Surrogate-model predictions

- bixbyite In2O3 [Ia-3], Mn_In-Te_O pair: ML-predicted HSE06 (remark: shallow levels aren't counted) E(+6/+4) − E_VBM 0.44 eV
- corundum (Al2O3), interstitial Co beside Be substituting for Al: ML-HSE06 (remark: shallow levels aren't counted) E(0/-1) − E_VBM 7.25 eV
- wurtzite ZnO [P63mc], Ti-on-Zn substitution and the As-on-O substitution side by side: surrogate HSE06 fixed-charge binding energy (q = +1) 1.56 eV
- 3C-SiC, In_Si-V_Si pair, q = +1: ML-predicted r2SCAN migration energy 6.11 eV
- β-Si3N4, substitutional Re on the Si site and a single As atom replacing N side by side: surrogate HSE06 (remark: shallow levels aren't counted) +3/+2 level, VBM-referenced 0.11 eV
- C, Cu(i)(-1), diamond-cubic: ML-predicted r2SCAN rate-limiting migration barrier 2.4 eV
- zinc-blende GaP [F-43m], extra, interstitial Cl atom paired with a Li atom at an interstitial site: ML-HSE06 (remark: shallow levels aren't counted) +2/0 level relative to the VBM 0.75 eV
- Hf0.5Zr0.5O2 in hafnia's polar orthorhombic form, with Hf and Zr in alternate (001) planes, Si substituting for O beside substitutional Al on the Zr sublattice: ML-HSE06 (remark: shallow levels aren't counted) +5/+3 charge-state transition energy above the VBM 2.45 eV
- quartz-type GeO2, Co interstitial in charge state +1: surrogate r2SCAN migration barrier 0.31 eV
- m-HfO2, single N interstitial and one Sn atom in place of a host Hf atom on neighbouring sites: surrogate HSE06 (remark: shallow levels aren't counted) transition level above valence band (+1/-1) 2.56 eV
- MgO [Fm-3m], nearest-neighbour pair of Cd substituting for Mg and interstitial Cu: surrogate HSE06 defect-pair binding energy for Cd_Mg(0) + Cu_i(+2) → Cd_Mg–Cu_i(+2) 0.18 eV
- zinc-blende InP [F-43m], Zr occupying one In site next to a single Si atom replacing In: ML-HSE06 binding energy (positive if they attract) (Fermi level at the conduction band's bottom) -0.28 eV
- cubic Sc2O3 [Ia-3], nearest-neighbor pair of C in place of one Sc atom and a C atom occupying an O site: ML-predicted HSE06 (remark: shallow levels aren't counted) +5/+3 thermodynamic level below the CBM 3.44 eV
- MoS2 [P63/mmc], interstitial Ta diffusion, bulk 2H, charge +2: ML-r2SCAN migration barrier 1.67 eV
- tetragonal SnO, single Ta atom replacing Sn and the V_Sn defect on neighbouring sites: ML-predicted HSE06 energy gain upon Ta_Sn(+1) + v_Sn(-2) → Ta_Sn–v_Sn(-1) 0.69 eV
- ZnTe [F-43m], Si atom at an interstitial site in the +4 charge state, zinc-blende: ML-estimated HSE06 hopping barrier for long-range diffusion 1.45 eV
- beta-Ga2O3 [C2/m], S atom occupying an O site beside As replacing an O atom: ML-HSE06 (remark: shallow levels aren't counted) 0/-1 charge-state transition energy above the VBM 2.86 eV
- zinc-blende CdTe [F-43m], Be on Cd's site next to Ti on Cd's site: estimated HSE06 (remark: shallow levels aren't counted) transition level above valence band (+2/+1) 0.8 eV
- silicon, complex of Mg substituting for Si and interstitial Co: ML-estimated HSE06 (remark: shallow levels aren't counted) transition level below conduction band (+1/0) 0.94 eV
- 2H-WSe2, S on Se's site next to Ti on W's site: surrogate HSE06 neutral complex dissociation energy 0.16 eV
- alpha-quartz SiO2 [P3221], Sr on the Si sublattice paired with Hf on the Si sublattice at nearest-neighbour distance: surrogate HSE06 (remark: shallow levels aren't counted) transition level for 0/-1 relative to the VBM 2.95 eV
- m-ZrO2, La on Zr's site next to W on Zr's site: surrogate HSE06 (remark: shallow levels aren't counted) position of the +2/+1 level above the VBM 0.44 eV
- wurtzite GaN [P63mc], N interstitial and Y on the Ga sublattice on neighbouring sites: surrogate HSE06 reaction energy gain for Y_Ga(0) + N_i(0) → Y_Ga–N_i(0) 0.32 eV
- zinc-blende GaSb, Au in interstitial configuration in the +1 charge state: ML-predicted HSE06 hopping barrier for long-range diffusion 0.32 eV